Zr2.66Au0.3Fe4.7B2 exhibits an ML-estimated Debye temperature of 671 K. As discussed, the ML-estimated Debye characteristic temperature of LuTlPt4 is 251 K. Among its properties, Li(NiS)2 has an ML-estimated Debye temperature θ_D of 346 K. The ML-estimated Debye temperature Θ_D of CaGdAgS3 is 265 kelvin.